These calculated values have been blurred a little, so none is exact.

Turning to Cd substituting for Ga or In at the In0.5Ga0.5As/InP(001) interface (incorporated dose: 1.43x10^14 at/cm2), the approximate HSE06 interfacial segregation energy relative to bulk InP amounts to -0.24 eV.
Q: What is the approximate r²SCAN interfacial segregation energy relative to bulk Si0.5Ge0.5 for Li_i at the Si0.5Ge0.5/Ge(001) heterointerface (incorporated dose: 1.55x10^14 at/cm2) (remark: the alloy is an ordered stand-in)? A: about 0.1 eV.
Density functional theory with approximate HSE06 puts the interfacial segregation energy (Ge bulk reference) for S_Ge at the GaAs/Ge(001) heterointerface (incorporated dose: 1.55x10^14 at/cm2) at -0.68 eV.
The entry for Ge in place of Al or In at the interface of In0.5Al0.5As on InP(001) (1.43×10¹⁴ per cm²) records the approximate r²SCAN interfacial segregation energy relative to bulk In0.5Al0.5As as 0.02 eV.
The approximate HSE06 functional places the interfacial segregation energy relative to bulk Al0.25Ga0.75As for interstitial Cu at the Al0.25Ga0.75As/GaAs(001) interface (incorporated dose: 1.56x10^14 at/cm2) at 0.0 eV.
System: Sb substituting for As or P at the In0.5Ga0.5As/InP(001) interface (incorporated dose: 0.72x10^14 at/cm2); functional: approximate r²SCAN; interfacial segregation energy relative to bulk InP: about 0.00 eV.
